These calculated values have been blurred a little, so none is exact

Al on Ga's site next to interstitial Li in wurtzite GaN was studied in approximate HSE06, where its charge-conserving binding energy for Al_Ga(0) + Li_i(+1) → Al_Ga–Li_i(+1) equals -0.08 eV.